Estimated by a model fitted to DFT

| Formula | Theory | Remark | W_sep [J m⁻²] |
|---|---|---|---|
| AgInO2(01-12) (R-3m) on LaOCl(001) (P4/nmm) | ML-predicted r²SCAN+rVV10 | - | 0.44 |
| Fd-3m PrMg2(100) on Fm-3m Ir(100) | ML-predicted r²SCAN+rVV10 | - | 4.4 |
| NbRh3(110) (Pm-3m) on AlGaN2(100) (Pmc21) [wurtzite (11-20)] | ML-predicted r²SCAN+rVV10 | this method failed a lab check: work of separation | 2.81 |
| NbGa3(112) (I4/mmm) on Rh2O3(100) (Pbcn) | ML-predicted r²SCAN+rVV10 | this method failed a lab check: work of separation | 3.12 |
| Be(0001)/MnP-structured PdSi(111) stack | ML-predicted r²SCAN+rVV10 | this method has passed no lab check, and failed one on pairs that react | 2.34 |
| As(0001) (R-3m) on WS2(0001) (P63/mmc) | ML-predicted r²SCAN+rVV10 | this method failed a lab check: work of separation | 0.32 |
| PbZrO3(011) (Pbam) on Sr3P4(010) (Fdd2) | ML-predicted r²SCAN+rVV10 | - | 0.91 |
| Pd13Te3(100) (Fd-3m) on BaPd(010) (Cmcm) | ML-predicted r²SCAN+rVV10 | - | 2.09 |
| Mg(0001) (P63/mmc) on PbS(111) (Fm-3m) | ML-predicted r²SCAN+rVV10 | this method failed a lab check: work of separation | 0.36 |
| Au(100) (Fm-3m) on Rb2PtCl6(111) (Fm-3m) | ML-predicted r²SCAN+rVV10 | this method failed a lab check: work of separation | 0.47 |
| PaIr3(100) (Pm-3m) on PtSn(10-11) (P63/mmc) | ML-predicted r²SCAN+rVV10 | - | 3.41 |
| I4/mcm Mo5Si3(100) on Im-3m Na(100) | ML-predicted r²SCAN+rVV10 | - | 1.37 |
| MnPt(101) (P4/mmm) on YMg(111) (Pm-3m) | ML-predicted r²SCAN+rVV10 | - | 2.84 |
| CaAg(111) (Cmcm) on V(100) (Im-3m) | ML-predicted r²SCAN+rVV10 | - | 2.14 |
| Ta(110) on TaSi2(11−21) (C40 structure) | ML-predicted r²SCAN+rVV10 | this method has passed no lab check, and failed one on pairs that react | 4.47 |
| P63/mmc Mg(10-11) on P41212 SiO2(001) | ML-predicted r²SCAN+rVV10 | this method failed a lab check: work of separation | 2.06 |
| I4/mmm Mn2Au(001) on P63/mmc Pt2Si3(10-10) | ML-predicted r²SCAN+rVV10 | - | 3.07 |
| Pnnm FeSe2(101) on C2/c BiVO4(010) | ML-predicted r²SCAN+rVV10 | - | 0.39 |
| Mo2N(001) (I41/amd) on MgCl2(0001) (P-3m1) | ML-predicted r²SCAN+rVV10 | this method failed a lab check: work of separation | 0.45 |
| CuTe(001) (Pmmn) on Na3OCl(100) (Pm-3m) | ML-predicted r²SCAN+rVV10 | this method failed a lab check: work of separation | 0.35 |
| Bi3Se4(0001) (R-3m) on Sc3InN(100) (Pm-3m) | ML-predicted r²SCAN+rVV10 | - | 2.67 |
| Fm-3m InTe(110) on Pnnm NiSb2(010) | ML-predicted r²SCAN+rVV10 | - | 0.78 |
| NbIr3(110) (Pm-3m) on CaZrO3(100) (Pnma) | ML-predicted r²SCAN+rVV10 | this method failed a lab check: work of separation | 2.66 |
| P63/mmc Os(0001) on I41md NbP(001) | ML-predicted r²SCAN+rVV10 | - | 5.4 |